# Learned estimates of DFT results for materials that may not exist (not first-principles results)

I-42d CaGeN$_2$(001) on top of Fm-3m calcium telluride (100) was studied in ML-r2SCAN+rVV10 with HSE06 band edges, where its valence band offset ΔE$_v$ (positive if lower in CaTe) equals -0.86 eV.
CuAl2PIr4 (space group I-42m) was studied in ML-r²SCAN, where its shear modulus equals 94 GPa.
Within ML-r2SCAN+rVV10, Pnma Ni2Ge(001) on P63/mcm Ti5Si3(0001) (remark: this method failed a lab check) is found to have a work of separation W$_{sep}$ of 4.43 J m-2.
Within ML-r2SCAN+rVV10, Nd4I3Br3O3 (space group C2/c) (at 300 K) is found to have a k$_L$ (no isotope scattering) of 1.25 W/m·K.